Q: What does ML-r2SCAN give for CdSe(0001) with a VB overlayer?
A: The interface energy is 1.83 J/m².

Task: estimate the ML-r2SCAN result for AlGaN2(000-1) with a HfRu overlayer.
Answer: interface energy 1.53 J/m²

Q: What does ML-r2SCAN give for ZnTe(110) with a Sc3FeC4 overlayer?
A: The interface energy is -0.06 J/m².

Q: What does ML-r2SCAN give for ScNi2Ga on InGaAs2(001)?
A: The interface energy is 0.08 J/m².

Task: estimate the ML-r2SCAN result for F-terminated diamond(001) with a Pt3Si overlayer.
Answer: interface energy -2.86 J/m²

Task: estimate the ML-r2SCAN result for CdZnTe2(001) with a Mo overlayer.
Answer: interface energy 1.53 J/m²

Q: What does ML-r2SCAN give for CdS(000-1) with a VRh3 overlayer?
A: The interface energy is 0.69 J/m².

Q: What does ML-r2SCAN give for diamond(110) with a NbS overlayer?
A: The interface energy is 3.84 J/m².

Q: What does ML-r2SCAN give for InGaAs2(001) with an YSi overlayer?
A: The interface energy is -0.58 J/m².

Q: What does ML-r2SCAN give for O-terminated diamond(001) with a Ca5Ag3 overlayer?
A: The interface energy is -4.75 J/m².

Q: What does ML-r2SCAN give for ZnO(0001) with a Ti3Cu4 overlayer?
A: The interface energy is -3.01 J/m².

Task: estimate the ML-r2SCAN result for Tb on ZnO(10-10).
Answer: interface energy -7.10 J/m²